Crystal, Method, Remark, φ_Bn [eV]
Pmmn Ag3Sn (021) contact on I41/amd Mg2NF (100), ML-r2SCAN+rVV10 with HSE06 band edges, this method failed a lab check, 1.78
Fm-3m Ir (111) contact on Fd-3m Bi2Sn2O7 (110), ML-r2SCAN+rVV10 with HSE06 band edges, this method failed a lab check, 1.19